Values estimated by a neural network for real and hypothetical materials (not calculations)

compound & symmetry & case & theory & remark & (0/+) defect level above the top of the valence band [eV] \\
\hline
Ca1 F8 Li2 Pu1 & No. 146 & native F interstitial & ML-r2SCAN with HSE06 band edges & further charges may be stable & 0.9 \\